Machine-learning estimates, not calculations

{"compound": "rhombohedral LAO", "system": "complex formed by W replacing La and Sb replacing La", "method": "ML-HSE06", "E_bind (energy released on pairing) for Sb_La^× + W_La^× ⇌ (Sb_La-W_La)^× [eV]": 0.57}
{"compound": "2H-MoS2", "space_group": "P63/mmc", "system": "O on S's site next to interstitial Co", "method": "ML-HSE06", "E_bind (energy released on pairing) for O_S^× + Co_i^• ⇌ (O_S-Co_i)^• [eV]": 0.11}
{"compound": "α-gallium(III) nitride", "system": "complex formed by Zn replacing Ga and Y replacing Ga", "method": "ML-estimated HSE06", "E_bind (energy released on pairing) for Fermi level at the conduction band minimum [eV]": 0.05}
{"compound": "hafnia (HfO2)", "space_group": "Pca21", "system": "complex formed by Ti replacing Hf and S replacing O", "method": "estimated HSE06", "E_bind (energy released on pairing) for neutral pair from neutral constituents [eV]": 0.79}
{"compound": "alpha-germanium", "system": "complex formed by the Fe interstitial and a substitutional Si dopant", "method": "ML-predicted HSE06", "E_bind (energy released on pairing) for neutral pair from neutral constituents [eV]": 0.09}
{"compound": "zinc-blende gallium(III) arsenide", "system": "complex formed by Sb replacing Ga and an As antisite on the Ga site", "method": "estimated HSE06", "E_bind (energy released on pairing) for As_Ga^× + Sb_Ga^•• ⇌ (As_Ga-Sb_Ga)^•• [eV]": 0.2}
{"compound": "diamond cubic silicon", "space_group": "Fd-3m", "system": "complex formed by a substitutional Te dopant and a substitutional Ag dopant", "method": "surrogate HSE06", "E_bind (energy released on pairing) for Ag_Si^× + Te_Si^• ⇌ (Ag_Si-Te_Si)^• [eV]": 1.68}
{"compound": "zinc-blende CdTe", "space_group": "F-43m", "system": "F on Te's site next to I on Te's site", "method": "surrogate HSE06", "E_bind (energy released on pairing) for F_Te′ + I_Te^• ⇌ (F_Te-I_Te)^× [eV]": 0.62}
{"compound": "Cu2O", "space_group": "Pn-3m", "system": "Cl on O's site next to P on Cu's site", "method": "estimated HSE06", "E_bind (energy released on pairing) for Fermi level at the conduction band minimum [eV]": 0.08}
{"compound": "ordered Hf0.5Zr0.5O2", "space_group": "Pc", "system": "complex formed by Sc replacing Hf and Ca replacing Hf, ordered arrangement of the alloy atoms", "method": "ML-estimated HSE06", "E_bind (energy released on pairing) for Ca_Hf′′ + Sc_Hf′ ⇌ (Ca_Hf-Sc_Hf)′′′ [eV]": -0.28}
{"compound": "2H-tungsten diselenide", "system": "complex formed by S replacing Se and Ni replacing W", "method": "ML-predicted HSE06", "E_bind (energy released on pairing) for Ni_W′′ + S_Se^× ⇌ (Ni_W-S_Se)′′ [eV]": 0.06}
{"compound": "rutile stannic oxide", "space_group": "P42/mnm", "system": "complex formed by the Mn interstitial and C replacing Sn", "method": "ML-predicted HSE06", "E_bind (energy released on pairing) for C_Sn^× + Mn_i^• ⇌ (C_Sn-Mn_i)^• [eV]": 2.11}
{"compound": "C-type scandia", "system": "complex formed by Hf replacing Sc and Ga replacing Sc", "method": "surrogate HSE06", "E_bind (energy released on pairing) for Fermi level in the middle of the gap [eV]": 0.11}
{"compound": "zinc-blende ZnTe", "system": "complex formed by a Te-site vacancy and C replacing Te", "method": "estimated HSE06", "E_bind (energy released on pairing) for C_Te′′ + V_Te^× ⇌ (C_Te-V_Te)′′ [eV]": 0.31}
{"compound": "4H-silicon carbide", "system": "complex formed by vanadium replacing C and Ti replacing Si", "method": "estimated HSE06", "E_bind (energy released on pairing) for neutral pair from neutral constituents [eV]": 0.76}
{"compound": "hafnium orthosilicate (HfSiO4)", "space_group": "I41/amd", "system": "complex formed by the N interstitial and In replacing Si", "method": "ML-HSE06", "E_bind (energy released on pairing) for In_Si′ + N_i′ ⇌ (In_Si-N_i)′′ [eV]": -0.22}